All results below come from a machine-learned surrogate that estimates what the named method would give; none is a calculation or measurement. Some random noise has been added.

The estimated r2SCAN data give the relaxed work of adhesion for Rh(111) on LiF(110) (rock salt structure) with 3.8 atoms of Cl per square nanometre trapped beneath the film (remark: not checked against measurements) as about 0.07 J/m2.
Estimated r2SCAN+rVV10 | an interface holding 1.36 ML of F between In(101) and Ti5Si3(10-10) (Mn5Si3 structure) (remark: this method has passed no lab check, and failed one on pairs that react) | relaxed work of adhesion | 0.6 J/m²
In estimated HSE06, the neutral-interstitial binding energy associated with a monovacancy with one In substituted in its first shell in germanium with interstitial Pd attached is about 2.63 eV.
The binding energy (energy released when two neutral defects form a neutral pair) obtained with estimated HSE06 for a defect pair in cubic BN with a single Zr interstitial next to the H-on-N substitution is about 6.13 eV.
The short answer is that the estimated r2SCAN energy of segregation (dopant at the optimal interface site minus dopant in the semiconductor) for the YIr/Si(001) interface with Ge at a site normally held by Si (remark: an idealized interface) is -0.10 eV.
The estimated HSE06 prediction for the neutral binding energy (referenced to the two isolated neutral defects, positive if pairing is favoured) of the nearest-neighbour pair of Ca at a site normally held by Te and Li substituting for Te in monolayer MoTe2 is 0.56 eV.
The value we adopt for the estimated HSE06 binding energy (cost of moving the two defects far apart, all species neutral) of the nearest-neighbour configuration of the Co_i defect and an extra Na atom between lattice sites in SiGe is 1.3 eV.
For the separation energy per unit area (after relaxation, impurity kept on the side that minimizes the energy) of the Nb(110)/MgTiO3(10-14) (ilmenite structure) junction incorporating an amount of Mn equivalent to 0.89 ML (remark: not checked against measurements), estimated r2SCAN yields 1.74 J/m².
Using estimated HSE06, we find that the pair stabilization energy (energy saved by combining two neutral defects into a neutral complex) for Ca occupying one Sr site immediately neighbouring interstitial Zn in tetragonal SrTiO3 is 1.5 eV.
Result for the first-neighbour pair formed by one Sb atom in place of a host Se atom and interstitial Cl in bulk 2H-WSe2, estimated HSE06 level, complex binding energy (sum of the two neutral formation energies minus that of the neutral pair): 0.3 eV.
As for Fe at an interstitial site attached to a vacancy whose nearest neighbours include one Se in Ge, the interstitial trapping energy (energy before capture minus energy after, neutral charge states throughout) with estimated HSE06 comes out at 3.1 eV.
The predicted bulk-to-interface segregation energy for the Al-on-Si substitution at the interface between Ni3Ge and SiGe(001) (remark: an idealized interface), using estimated r2SCAN, is about -0.36 eV.
As for Cr(110) deposited over N at an areal density of 11.2 nm^-2 on NiGe(011) (MnP structure) (remark: this method has passed no lab check, and failed one on pairs that react), the relaxed work of separation with estimated r2SCAN+rVV10 comes out at 1.5 J/m².
